ML-r2SCAN predicts that the (100) face of ZnAlLa3Ge6 in Cmmm has a work function of 3.7 eV.